{"formula": "tetragonal Rb₂CaH₄(001)/tetragonal barium calcium tungstate (001) junction", "xc": "ML-r2SCAN+rVV10", "remark": "this method failed a lab check", "work of separation per unit area [J/m^2]": 1.1}
{"formula": "tetragonal barium titanate (100)/cubic LaRu₂(111) junction", "xc": "ML-r2SCAN+rVV10", "remark": "this method failed a lab check", "work of separation per unit area [J/m^2]": 2.6}
{"formula": "antifluorite diiridium phosphide (100)/cubic MgPd(100) junction", "xc": "ML-r2SCAN+rVV10", "remark": "this method failed a lab check", "work of separation per unit area [J/m^2]": 4.3}
{"formula": "monoclinic hafnium trisulfide (001)/cubic germanium(110) junction, coincidence cell 2", "xc": "ML-r2SCAN+rVV10", "remark": "this method failed a lab check", "work of separation per unit area [J/m^2]": 0.5}
{"formula": "tetragonal CoPt(100)/monoclinic yttrium tantalate (001) junction", "xc": "ML-r2SCAN+rVV10", "remark": "this method failed a lab check", "work of separation per unit area [J/m^2]": 1.5}
{"formula": "tetragonal BaCu₂O₂(100)/rhombohedral CuRhO₂(011̄2) junction", "xc": "ML-r2SCAN+rVV10", "remark": "this method failed a lab check", "work of separation per unit area [J/m^2]": 1.6}
{"formula": "pyrite-type ruthenium diselenide (100)/hexagonal tungsten carbide (101̄0) junction, coincidence cell 2", "xc": "ML-r2SCAN+rVV10", "remark": "this method failed a lab check", "work of separation per unit area [J/m^2]": 2.0}
{"formula": "tetragonal iron palladium (101)/hexagonal AuSn(101̄1) junction", "xc": "ML-r2SCAN+rVV10", "remark": "this method failed a lab check", "work of separation per unit area [J/m^2]": 2.5}